Surrogate-model predictions for materials that may not exist (not simulated directly).

We ran ML-r2SCAN with HSE06 band edges on AuIn2 on diamond(100) (remark: this method failed a lab check) and found that its ΦBn is 4.46 eV.
When LaRhSi2 [Cmcm] is calculated with ML-r2SCAN, the ρ(300 K) is 35.7 uOhm cm.
When ThSc3As4 [Cmmm] is calculated with ML-r2SCAN, the plasma energy is 3.71 eV.
We ran ML-r2SCAN on InGaPOx glass (In:Ga:P = 62:22:16) (remark: a learned potential made the glass) and found that its static dielectric constant ε0 is 13.0.
We ran ML-HSE06 + spin-orbit coupling on InAs/InxGa1−xAs (x = 0.25) grown on Al0.375Ga0.625As(001) (remark: this method failed a lab check) and found that its band offset CBM(In0.25Ga0.75As) − CBM(InAs) is 0.37 eV.
When C8H6Cl4PdN4 [P2_1/c] is calculated with ML-r2SCAN+rVV10, the hole effective mass is 5.4 m0.
When LaYMgOx glass (La:Y:Mg = 72:18:10) is calculated with ML-r2SCAN+rVV10 (remark: a learned potential made the glass), the density ρ is 5.84 g/cm³.
When Ho2Al27Ge7 [R-3] is calculated with ML-r2SCAN, the plasma energy is 4.59 eV.
When ordered In2Ga2Si0.5Ge0.5S8 [P6_3] is calculated with ML-r2SCAN, the static k value is 10.1.
When LaTiHfOx glass (La:Ti:Hf = 53:28:19) is calculated with ML-r2SCAN (remark: a learned potential made the glass), the static dielectric constant ε0 is 23.6.
We ran ML-HSE06 on Ag2CoBr4 [I-42m] and found that its estimated bandgap energy is 3.20 eV.
When Ca2LaAl9 [R-3m] is calculated with ML-r2SCAN, the estimated bandgap energy is 0.00 eV.